Interstitial Ga in Cu2ZnGeTe4 (space group I-4) (in the growth that favours it most) was studied in ML-r2SCAN+rVV10 with HSE06 band edges (remark: further charges may be stable), where its defect formation energy at mid-gap equals 1.94 eV.
Within ML-r2SCAN with HSE06 band edges, a vacant tellurium site in Be₄Te₃O (space group Cmc2₁, no. 36) (in the growth that favours it most) (remark: further charges may be stable) is found to have a defect formation energy at mid-gap of 3.29 eV.
Sodium on the calcium site in Ca₄HfZr₃S₁₂ (calcium hafnium zirconium sulfide) (space group R3, no. 146) was studied in an ML model of the study of a defect (r2SCAN, against HSE06's band edges) (remark: further charges may be stable), where its formation energy of the defect with the Fermi level at mid-gap, under growth conditions that favour it equals 0.23 eV.
Within ML-r2SCAN+rVV10 with HSE06 band edges, S vacancy in MnGa2SeS3 (space group P1) (in the growth that favours it most) (remark: further charges may be stable) is found to have a defect formation energy at mid-gap of 1.72 eV.
The zinc self-interstitial in Na₂Zn(CO₃)₂ (space group R-3, no. 148) (in the growth that favours it most) was studied in ML-r2SCAN+rVV10 with HSE06 band edges (remark: further charges may be stable), where its defect formation energy at mid-gap equals 3.45 eV.
Ba on S's site in Mg2BaS3 (space group Cc) (in the growth that favours it most) was studied in ML-r2SCAN with HSE06 band edges (remark: further charges may be stable), where its defect formation energy at mid-gap equals 2.14 eV.
Within ML-r2SCAN+rVV10 with HSE06 band edges, the cadmium self-interstitial in Cd₃MnS₄ (cadmium manganese sulfide) (space group I-42m, no. 121) (in the growth that favours it most) (remark: further charges may be stable) is found to have a defect formation energy at mid-gap of 1.18 eV.
Within an ML model of the study of a defect (r2SCAN, against HSE06's band edges, with one trapped carrier's self-interaction removed), silver on the beryllium site in ZnBeS₂ (zinc beryllium sulfide) (space group R3m, no. 160) (remark: further charges may be stable) is found to have a formation energy of the defect with the Fermi level at mid-gap, under growth conditions that favour it of -0.16 eV.
Antimony on the tellurium site in Cd₄TeSe₃ (space group Pmm2, no. 25) was studied in an ML model of the study of a defect (r2SCAN+rVV10, against HSE06's band edges, with one trapped carrier's self-interaction removed) (remark: further charges may be stable), where its formation energy of the defect with the Fermi level at mid-gap, under growth conditions that favour it equals 0.90 eV.
Oxygen on the arsenic site in CdZnSi₂As₄ (space group I-4, no. 82) was studied in an ML model of the study of a defect (r2SCAN, against HSE06's band edges) (remark: further charges may be stable), where its formation energy of the defect with the Fermi level at mid-gap, under growth conditions that favour it equals 2.39 eV.
N on S's site in La3CuGeS7 (space group P63) (in the growth that favours it most) was studied in ML-r2SCAN with HSE06 band edges (remark: further charges may be stable), where its defect formation energy at mid-gap equals 2.22 eV.
Within ML-r2SCAN with HSE06 band edges, a vacant erbium site in ErLu₂O₄Cl (space group P4/mmm, no. 123) (in the growth that favours it most) (remark: further charges may be stable) is found to have a defect formation energy at mid-gap of 2.63 eV.
Ytterbium on the lithium site in LiBeN (lithium beryllium nitride) (space group P2₁/c, no. 14) (in the growth that favours it most) was studied in ML-r2SCAN with HSE06 band edges (remark: further charges may be stable), where its defect formation energy at mid-gap equals 0.93 eV.
Within ML-r2SCAN with HSE06 band edges, Al on Si's site in NaAlSiO4 (space group Pna21) (in the growth that favours it most) (remark: further charges may be stable) is found to have a defect formation energy at mid-gap of 0.57 eV.
Phosphorus on the sulfur site in CaCdS₂ (calcium cadmium sulfide) (space group R-3m, no. 166) was studied in an ML model of the study of a defect (r2SCAN+rVV10, against HSE06's band edges) (remark: further charges may be stable), where its formation energy of the defect with the Fermi level at mid-gap, under growth conditions that favour it equals 1.22 eV.
Within ML-r2SCAN with HSE06 band edges, interstitial H in Ca4LaO(BO3)3 (space group Cm) (in the growth that favours it most) (remark: further charges may be stable) is found to have a defect formation energy at mid-gap of 1.29 eV.
Within ML-r2SCAN+rVV10 with HSE06 band edges, cobalt on the molybdenum site in molybdenum ditelluride (MoTe₂) (space group P6₃/mmc, no. 194) (in the growth that favours it most) (remark: further charges may be stable) is found to have a defect formation energy at mid-gap of 1.86 eV.
A vacant lithium site in Li₅GaS₄ (lithium gallium sulfide) (space group P2₁/m, no. 11) (in the growth that favours it most) was studied in ML-r2SCAN with HSE06 band edges (remark: further charges may be stable), where its defect formation energy at mid-gap equals -0.04 eV.
Mn on Dy's site in RbDyO2 (space group R-3m) (in the growth that favours it most) was studied in ML-r2SCAN with HSE06 band edges (remark: further charges may be stable), where its defect formation energy at mid-gap equals 1.27 eV.
Sb on Sn's site in SnSeS (space group P3m1) (in the growth that favours it most) was studied in ML-r2SCAN+rVV10 with HSE06 band edges (remark: further charges may be stable), where its defect formation energy at mid-gap equals 0.25 eV.
Within an ML model of the study of a defect (r2SCAN, against HSE06's band edges), an interstitial palladium atom in Mg₂Sn₃O₈ (magnesium tin oxide) (space group P6₃mc, no. 186) (remark: further charges may be stable) is found to have a formation energy of the defect with the Fermi level at mid-gap, under growth conditions that favour it of 1.10 eV.
Within ML-r2SCAN with HSE06 band edges, cobalt on the barium site in BaSi₇P₁₀ (space group P1, no. 1) (in the growth that favours it most) (remark: further charges may be stable) is found to have a defect formation energy at mid-gap of 3.25 eV.
Nitrogen on the sulfur site in Ag₂In₂Se₃S (space group C2, no. 5) (in the growth that favours it most) was studied in ML-r2SCAN+rVV10 with HSE06 band edges (remark: further charges may be stable), where its defect formation energy at mid-gap equals 3.39 eV.
Magnesium on the yttrium site in yttrium fluoride (YF₃) (space group P6₃/m, no. 176) (in the growth that favours it most) was studied in ML-r2SCAN with HSE06 band edges (remark: further charges may be stable), where its defect formation energy at mid-gap equals -0.64 eV.